Surrogate-model predictions

P63/mmc Hf(0001) on Fd-3m ZrW2(110)
functional: ML-estimated r2SCAN+rVV10
interface separation energy: 4.75 J/m²

Pm-3n V3Sn(100) on P63/m Nb3Te4(10-10)
functional: ML-estimated r2SCAN+rVV10
interface separation energy: 2.05 J/m²

Fd-3m LuRh2(111) on Fm-3m LaMg3(111)
functional: ML-estimated r2SCAN+rVV10
interface separation energy: 3.96 J/m²

stannite Cu2CdGeTe4 (001)/trigonal HfS2 (0001)
functional: ML-estimated r2SCAN+rVV10
interface separation energy: 0.31 J/m²

hexagonal Ti2InN (0001)/orthorhombic TlI (001)
functional: ML-estimated r2SCAN+rVV10
remark: this method failed a lab check: work of separation
interface separation energy: 1.44 J/m²

monoclinic CoGe (100)/trigonal Ti6O (0001)
functional: ML-estimated r2SCAN+rVV10
interface separation energy: 4.46 J/m²

Fd-3m LaRh2(111) on Fm-3m Yb(100)
functional: ML-estimated r2SCAN+rVV10
interface separation energy: 2.06 J/m²

P6/mmm HfB2(10-11) on F-43m InAs(111)A
functional: ML-estimated r2SCAN+rVV10
remark: this method failed a lab check: work of separation
interface separation energy: 1.62 J/m²

P6/mmm YSi2(10-10) on Pm-3m Rb3AuO(110)
functional: ML-estimated r2SCAN+rVV10
remark: this method failed a lab check: work of separation
interface separation energy: 0.37 J/m²

film of V (110) on BeAl2O4 (100)
functional: ML-estimated r2SCAN+rVV10
remark: this method failed a lab check: a work of adhesion's change between two substrates
work of interfacial separation per unit area: 2.1 J/m²

cubic YPd3 (100)/cubic MgAg (100)
functional: ML-estimated r2SCAN+rVV10
interface separation energy: 3.14 J/m²

rhombohedral Al2O3 (01-12)/tetragonal KAlF4 (001)
functional: ML-estimated r2SCAN+rVV10
interface separation energy: 0.46 J/m²

I-42m Cu2CdGeTe4(001) on P-4m2 AlInAs2(001) [zincblende (100)]
functional: ML-estimated r2SCAN+rVV10
interface separation energy: 1.02 J/m²

Fm-3m ZrO2(111) on P4/nmm NaMgAs(001)
functional: ML-estimated r2SCAN+rVV10
interface separation energy: 0.46 J/m²

C2/c Cu6Sn5(001) on Fd-3m LuIr2(110)
functional: ML-estimated r2SCAN+rVV10
interface separation energy: 3.59 J/m²

tetragonal HfH2 (101)/orthorhombic AlInN2 (110) [wurtzite (10-10)]
functional: ML-estimated r2SCAN+rVV10
remark: this method failed a lab check: work of separation
interface separation energy: 2.51 J/m²

tetragonal Zr5Te4 (110)/tetragonal TeO2 (100)
functional: ML-estimated r2SCAN+rVV10
remark: this method failed a lab check: work of separation
interface separation energy: 1.52 J/m²

cubic ScSb (100)/rhombohedral CuGaO2 (01-12)
functional: ML-estimated r2SCAN+rVV10
remark: this method failed a lab check: work of separation
interface separation energy: 0.84 J/m²

cubic HfO2 (110)/cubic GeTe (110)
functional: ML-estimated r2SCAN+rVV10
interface separation energy: 0.8 J/m²

tetragonal CoPt (001)/hexagonal Nb2AlC (0001)
functional: ML-estimated r2SCAN+rVV10
interface separation energy: 5.73 J/m²

P4/mmm FePt(101) on I41md TaAs(001)
functional: ML-estimated r2SCAN+rVV10
interface separation energy: 4.81 J/m²

hexagonal Y5Ge3 (10-10)/tetragonal SrHBr (001)
functional: ML-estimated r2SCAN+rVV10
remark: this method failed a lab check: work of separation
interface separation energy: 0.47 J/m²

cubic AuZn (110)/cubic KZnF3 (110)
functional: ML-estimated r2SCAN+rVV10
remark: this method failed a lab check: work of separation
interface separation energy: 0.81 J/m²

AlB2-type ThNi2 (10-10)/pyrite-type PdAs2 (111)
functional: ML-estimated r2SCAN+rVV10
interface separation energy: 3.65 J/m²

hexagonal Zr (10-11)/hexagonal Pt2Ge (11-21)
functional: ML-estimated r2SCAN+rVV10
interface separation energy: 4.5 J/m²

film of Sb (0001) on N-terminated Ta2N (0001)
functional: ML-estimated r2SCAN+rVV10
remark: this method has passed no lab check, and failed one on pairs that react
work of interfacial separation per unit area: 0.42 J/m²

rhombohedral LiPb (11-20)/CsCl-type SmRh (111)
functional: ML-estimated r2SCAN+rVV10
interface separation energy: 1.91 J/m²

chalcopyrite MgGeP2 (001)/cubic AlAs (100)
functional: ML-estimated r2SCAN+rVV10
interface separation energy: 2.54 J/m²

tetragonal Zr5Te4 (110)/α-Ta (100)
functional: ML-estimated r2SCAN+rVV10
interface separation energy: 2.16 J/m²

body-centered tetragonal In (101)/tetragonal Pd4S (100)
functional: ML-estimated r2SCAN+rVV10
interface separation energy: 2.93 J/m²

hexagonal TaB2 (0001)/hexagonal CrSb (10-10)
functional: ML-estimated r2SCAN+rVV10
interface separation energy: 3.34 J/m²